These calculated values have been blurred a little, so none is exact.

For a Σ13(134) GB in Rh containing an interstitial S impurity in cavity 3, the segregation energy per defect expected from approximate HSE06 (Ansatz, on a learned potential's structure, mesh ang: 11.9) is about -2.66 eV.
Entry for P for Si in plane 4 (site 7, with 4 Si as neighbours) at a contact of amorphous Ti0.50Si0.50 on Si, wide sample 5: approximate r2SCAN (VASP, unrelaxed, k points: 3) shift of the electron barrier = -0.49 eV.
According to approximate r2SCAN+rVV10 with HSE06 band edges, the valence offset (film less substrate) for F-43m GaAs(100) on Pnma LaYO3(100) equals 2.52 eV.
Note that the approximate r2SCAN+rVV10 with HSE06 band edges hole barrier from the lower sheet into the upper for MoSeTe/MoSe2 bilayer (remark: this method failed a lab check: barrier for holes) is -0.45 eV.
For reference, the approximate r2SCAN migration barrier (along [1 0 1]) for migration of the antimony interstitial in monoclinic ZrO2 (5+ charge state) (remark: r2SCAN's barrier changed by -0.31 eV from the smaller supercell to the larger, so it may not be converged in the cell's size) is 2.44 eV.
As for Pm-3m NbIr3(110) on Cmcm YSi(111), the work of separation with approximate r2SCAN+rVV10 comes out at about 4.1 J/m².
Here the binding energy (positive if they attract) (B_Ga(0) + Te_As(+1) → B_Ga–Te_As(+1)) for a Te_As-B_Ga pair in zinc-blende GaAs (F-43m) is given by approximate HSE06 as 0.1 eV.
Applied to a La_Hf-F_O pair in baddeleyite-type HfO2, approximate HSE06 gives the metastable transition level below conduction band (-1/-2) as 0.31 eV.
